## glassy arsenic-tellurium-selenium-sulfur (10 at.% As, 6 at.% Te, 69 at.% Se and 15 at.% S)
ML-r2SCAN with HSE06's shift results
remark: a learned potential made the glass; this method failed a lab check
estimated Tauc gap energy E<sub>T</sub>: 1.4 eV